# Learned estimates of DFT results for possibly hypothetical materials

ML-r2SCAN run on GaYCa2O5 in P21/c finished: m*_DOS,h = 4.5 mₑ
ML-r2SCAN run on NaUVO6 in P21/c finished: m*_DOS,h = 6.7 mₑ